Surrogate-model predictions

Cmcm YSi(111) on P-4m2 AlGaAs2(001) [zincblende (100)] / ML-r²SCAN+rVV10 (remark: this method failed a lab check: work of separation) / work of separation 1.4 J/m²
Fm-3m TaN(100) on I4/m Ti5Se4(110) / ML-r²SCAN+rVV10 / work of separation 1.2 J/m²
MoS$_{2}$ (0001) [P6$_{3}$/mmc]/La$_{4}$Ti$_{3}$O$_{12}$ (01$\bar{1}$2) [R$\bar{3}$] / ML-r²SCAN+rVV10 / work of separation 0.5 J/m²
P6/mmm ZrB2(0001) on Pnma MoGe2(001) / ML-r²SCAN+rVV10 / work of separation 4 J/m²
C-terminated Ti$_{3}$AlC (001) covered by Tl (0001) / ML-r²SCAN+rVV10 (remark: this method has passed no lab check, and failed one on pairs that react) / work of separation 1.5 J/m²
LaB$_{6}$ (111) [Pm$\bar{3}$m]/KI (100) [Fm$\bar{3}$m] / ML-r²SCAN+rVV10 (remark: this method failed a lab check: work of separation) / work of separation 0.4 J/m²
Im-3m Ta(100) on R-3m TlSbTe2(11-20) / ML-r²SCAN+rVV10 (remark: this method failed a lab check: work of separation) / work of separation 2.7 J/m²